ML-DFT (PBEsol) predicts that Y₄Fe₃Co₂Si (Fm3̄m) has a room-temperature resistivity of 103 micro-ohm cm.

ML-PBEsol + spin-orbit coupling gives HoHfHg₃Ir₃ (Cm) a room-temperature resistivity of 32 micro-ohm cm.

ML-DFT (PBEsol) predicts that MoN (P6₃/mmc) has a room-temperature resistivity of 15 micro-ohm cm.

ML-r2SCAN meta-GGA predicts that Sr4PtAg3 (Pmm2) has a room-temperature resistivity of 17 micro-ohm cm.